Approximate values from a learned model (not first-principles results):

At the ML-HSE06 level, SnBa₂O₂Se₂ (I4/mmm, no. 139) shows a predicted band gap of 0.97 eV. According to ML-HSE06, CaTaNbO4 (Pmma) has a predicted band gap of 2.14 eV. According to ML-HSE06, CaGeB₂NO₂F₁₁ (P6₃/m, no. 176) has a predicted band gap of 4.95 eV. According to ML-HSE06, Hf₂Sc₂O₇ (C2/c, no. 15) has a predicted band gap of 6.11 eV. According to ML-HSEsol, Al₁₅InTe₈S₃₂ (I-4, no. 82) has a predicted band gap of 2.11 eV. At the ML-HSE06 level, SnCa₃Te₄ (P6₃mc, no. 186) shows a predicted band gap of 1.19 eV. At the ML-G0W0 with spin-orbit coupling level, Bi₂BaAg₂K₂ (R-3m, no. 166) shows a predicted band gap of 0.73 eV. According to ML-HSE06, CoKIO₆ (P312, no. 149) has a predicted band gap of 3.01 eV. At the ML-G0W0 with spin-orbit coupling level, AlPtF₇ (P-1, no. 2) shows a predicted band gap of 5.56 eV. According to ML-HSE06, Rb5K2Ag8As5O20 (I-4) has a predicted band gap of 2.35 eV. According to ML-HSE06, Ta6Al8Se8S19 (C2) has a predicted band gap of 1.62 eV. According to ML-HSE06, La2CeHf4O13 (P1) has a predicted band gap of 3.65 eV. According to ML-HSE06, Mo₄NiS₈ (P6₃mc, no. 186) has a predicted band gap of 0.72 eV. According to ML-HSE06, AgGaGeO4 (R3c) has a predicted band gap of 3.44 eV. At the ML-HSE06 level, Fe₃Ta₂Np₃O₁₆ (P1, no. 1) shows a predicted band gap of 1.76 eV. At the ML-HSE06 level, C₁₁H₉BrN₂O₂ (P-1, no. 2) shows a predicted band gap of 3.47 eV. According to ML-HSE06, Sc4AsW9S15 (Cmmm) has a predicted band gap of 0.20 eV. At the ML-HSE06 level, HI2O5F (P1) shows a predicted band gap of 4.46 eV. At the ML-HSE06 level, Zr₆C₂ON₃ (C2/m, no. 12) shows a predicted band gap of 0.00 eV. At the ML-DD-r²SCANH with spin-orbit coupling level, SrLi₂S₂ (P-3, no. 147) shows a predicted band gap of 5.19 eV. At the ML-HSE06 level, MnCs₂I₅ (P4/mmm, no. 123) shows a predicted band gap of 0.09 eV. At the ML-HSE06 level, SnAg₂Se₃ (Cc, no. 9) shows a predicted band gap of 0.60 eV. At the ML-HSE06 level, Zr₈Hf₇SiO₃₂ (I-42m, no. 121) shows a predicted band gap of 5.84 eV. At the ML-HSE06 level, GdY2In3O9 (P63cm) shows a predicted band gap of 3.58 eV.